Estimates for ideal, clean interfaces

We ran ML-estimated r2SCAN+rVV10 on R-3m Bi4Se3(0001) on P63/mmc MoTe2(0001) (remark: this method failed a lab check: work of separation) and found that its ideal work of separation (W_sep) is 0.31 J m⁻².

We ran ML-estimated r2SCAN+rVV10 on a ZnIn2Te4(100)/MgGeAs2(001) junction and found that its ideal work of separation (W_sep) is 1.07 J m⁻².

We ran ML-estimated r2SCAN+rVV10 on Sr(111) on Nb2C(01−11) (anti-CdI2 structure) (remark: this method has passed no lab check, and failed one on pairs that react) and found that its separation work is 1.75 J m⁻².

When a Nd(0001)/ZrTe(11-20) junction is calculated with ML-estimated r2SCAN+rVV10, the ideal work of separation (W_sep) is 2.11 J m⁻².

When a Ti3Se4(10-10)/Al(111) junction is calculated with ML-estimated r2SCAN+rVV10, the ideal work of separation (W_sep) is 1.29 J m⁻².

When a LiI(110)/Rb2HgO2(001) junction is calculated with ML-estimated r2SCAN+rVV10, the ideal work of separation (W_sep) is 0.36 J m⁻².

When a Ta2AlC(0001)/CsICl2(01-12) junction is calculated with ML-estimated r2SCAN+rVV10 (remark: this method failed a lab check: work of separation), the ideal work of separation (W_sep) is 2.49 J m⁻².

We ran ML-estimated r2SCAN+rVV10 on a BaAl2O4(0001)/Zn2SnO4(001) [spinel (100)] junction and found that its ideal work of separation (W_sep) is 2.17 J m⁻².

When a Ta2B(001)/BaWO4(001) junction is calculated with ML-estimated r2SCAN+rVV10 (remark: this method failed a lab check: work of separation), the ideal work of separation (W_sep) is 1.35 J m⁻².

We ran ML-estimated r2SCAN+rVV10 on a ThGe(100)/FeAl6(100) junction and found that its ideal work of separation (W_sep) is 1.82 J m⁻².

We ran ML-estimated r2SCAN+rVV10 on the interface between Ca(001) and Ta-terminated 211 MAX-type Ta2AlC(0001) (remark: this method has passed no lab check, and failed one on pairs that react) and found that its separation work is 2.2 J m⁻².

When P63/mmc Ru(10-10) on P63/mmc Sr(0001) is calculated with ML-estimated r2SCAN+rVV10, the ideal work of separation (W_sep) is 2.73 J m⁻².

When a Ti3O(0001)/Ti2AlC(0001) junction is calculated with ML-estimated r2SCAN+rVV10, the ideal work of separation (W_sep) is 4.45 J m⁻².

When P63/mcm Hf5Al3N(10-10) on Pn-3m SiC2N4(110) is calculated with ML-estimated r2SCAN+rVV10 (remark: this method failed a lab check: work of separation), the ideal work of separation (W_sep) is 0.67 J m⁻².

We ran ML-estimated r2SCAN+rVV10 on the interface between Pd(111) and rock salt-type LiCl(110) (remark: this method failed a lab check: a work of adhesion's change between two substrates) and found that its separation work is 0.74 J m⁻².

We ran ML-estimated r2SCAN+rVV10 on a ZrTe2(0001)/Ba2HfS4(001) junction (remark: this method failed a lab check: work of separation) and found that its ideal work of separation (W_sep) is 0.36 J m⁻².

When a BaPd(010)/La2O2Se(01-11) junction is calculated with ML-estimated r2SCAN+rVV10 (remark: this method failed a lab check: work of separation), the ideal work of separation (W_sep) is 0.59 J m⁻².

When a ScB2(10-11)/CoAl(110) junction is calculated with ML-estimated r2SCAN+rVV10, the ideal work of separation (W_sep) is 3.71 J m⁻².

We ran ML-estimated r2SCAN+rVV10 on a MoGe2(101)/HgCdTe2(100) [zincblende (110)] junction (remark: this method failed a lab check: work of separation) and found that its ideal work of separation (W_sep) is 1.1 J m⁻².

We ran ML-estimated r2SCAN+rVV10 on a PtIn2(111)/Co2AlSi2(0001) junction and found that its ideal work of separation (W_sep) is 1.72 J m⁻².

When the interface between Al(001) and cuprite-type Cu2O(111) is calculated with ML-estimated r2SCAN+rVV10 (remark: this method failed a lab check: a work of adhesion's change between two substrates), the separation work is 2.33 J m⁻².

When a Hf(0001)/Ni5Ge3(110) junction is calculated with ML-estimated r2SCAN+rVV10, the ideal work of separation (W_sep) is 4.2 J m⁻².

When a monoclinic MoO2(010)/VTc(111) junction is calculated with ML-estimated r2SCAN+rVV10, the ideal work of separation (W_sep) is 3.13 J m⁻².

We ran ML-estimated r2SCAN+rVV10 on a Pt2B(0001)/LaMg3(111) junction and found that its ideal work of separation (W_sep) is 3.32 J m⁻².